# Approximate values from a learned model for known or invented materials (not calculations)

Calculations on the Ru(10-10)–1L WS<sub>2</sub> interface with ML-r²SCAN+rVV10 yield an unrelaxed work of separation W<sub>sep</sub> of 1.57 J/m².
With ML-r²SCAN+rVV10, we obtain for the Nb(110)–1L MoSe<sub>2</sub> interface an unrelaxed work of separation W<sub>sep</sub> of 1.70 J/m².
With ML-r²SCAN+rVV10, we obtain for the NbN(100)–1L ZrS<sub>3</sub> interface an unrelaxed work of separation W<sub>sep</sub> of 2.65 J/m².
With ML-r²SCAN+rVV10, we obtain for the Tl(10-10)–1L HfSe<sub>2</sub> interface an unrelaxed work of separation W<sub>sep</sub> of 0.48 J/m².
With ML-r²SCAN+rVV10, we obtain for the ZrTe<sub>2</sub>–1L BiOBr interface an unrelaxed work of separation W<sub>sep</sub> of 0.21 J/m².
With ML-r²SCAN+rVV10, we obtain for the Pb(111)–1L Bi<sub>2</sub>Te<sub>3</sub> interface an unrelaxed work of separation W<sub>sep</sub> of 0.43 J/m².
Calculations on the Ru(10-10)–1L h-BN interface with ML-r²SCAN+rVV10 yield an unrelaxed work of separation W<sub>sep</sub> of 0.74 J/m².
With ML-r²SCAN+rVV10, we obtain for the Ni(111)–1L WS<sub>2</sub> interface an unrelaxed work of separation W<sub>sep</sub> of 1.23 J/m².